Surrogate-model predictions for materials that may not exist

Calculations on La2Ir4Ga3 in Cmce with ML-r2SCAN yield a phonon-limited resistivity at 300 K of 113 μΩ cm.
With ML-r2SCAN, we obtain for LiAsTeO6(110) in P-42_1m (from the bulk band edges) an ionization energy of 8.68 eV.
Calculations on Cu16TaP15N32 in I-4 with ML-HSE06 yield a predicted band gap of 3.11 eV.
Calculations on a NbPtSi contact to InAlP2(110) with ML-r2SCAN yield an interface energy of 1.18 J/m².
Calculations on Mo3GaSi5 in C2/m with ML-r2SCAN yield an energy of formation of -0.37 eV/atom.
Calculations on a neutral vacant Hf site in HfTiO4 in P-1 (Hf-rich) with ML-r2SCAN yield a defect formation energy of 15.63 eV.
With ML-r2SCAN, we obtain for NbSbO5 in P2_1/c a bulk modulus of 145 GPa.
With ML-r2SCAN, we obtain for MoNi4 in I4/m a phonon-limited resistivity at 300 K of 29.3 μΩ cm.
Calculations on KUSe3 in Pnma with ML-PBEsol+U, on the structure from r2SCAN yield an electronic permittivity of 9.9.
With ML-r2SCAN, we obtain for amorphous SiO2/HfO2 with a mixed-oxide dipole layer (75% Be, 25% Ba) (remark: a learned potential made the glass; this method failed a lab check; the HfO2 is largely crystalline) a threshold shift of -0.417 V.
Calculations on PdPb2 in I4/mcm with ML-r2SCAN yield a phonon-limited resistivity at 300 K of 29.0 μΩ cm.
Calculations on K(110) on a B-terminated MoB2(0001) (rhombohedral MoB2 structure) substrate with ML-r2SCAN+rVV10 (remark: this method failed a lab check) yield a work of separation of 1.66 J/m².
With ML-r2SCAN, we obtain for CaSbO2Br(001) in P2_1/m (from the bulk band edges) an ionization energy of 6.38 eV.
With ML-r2SCAN, we obtain for Ca2Ir4SbAs3 in P-4m2 a shear modulus of 42.8 GPa.
With ML-r2SCAN, we obtain for Sc5Ir2Sb in I4/mcm a shear modulus of 28.3 GPa.
With ML-RPBE, we obtain for MnHfN2(001) in P4/mmm an adsorption energy of OH by RPBE of -0.86 eV.
Calculations on Sr2GaSbO6 in Pbam with ML-HSE06 yield a predicted band gap of 3.24 eV.
With ML-r2SCAN, we obtain for melt-quenched amorphous Zr0.34Al0.26Y0.22Ba0.18O1.58 (remark: a learned potential made the glass) a static dielectric constant of 16.2.
With ML-r2SCAN+rVV10 with HSE06 band edges, we obtain for GdTaO4(010) on a SrO2(001) substrate (remark: 4f levels left out) a valence offset (film less substrate) of -1.71 eV.
With ML-HSE06+SOC, we obtain for In0.6875Ga0.3125As0.875Sb0.125/In0.6875Al0.3125As0.875Sb0.125 on GaSb(001) (remark: this method failed a lab check) an electron barrier from the first layer into the second of 0.36 eV.
With ML-HSE06, we obtain for Li4Ni3O9 in P321 a predicted band gap of 2.24 eV.
Calculations on the (013) surface of Ti2AgC in P21/m with ML-r2SCAN yield an adsorption energy of NH3 by r2SCAN of -1.26 eV.
Calculations on NbRh4Ir3 in P4/mmm with ML-r2SCAN yield a shear modulus of 183 GPa.
Calculations on Tc2O3 in R-3c with ML-r2SCAN yield an energy of formation of -1.35 eV/atom.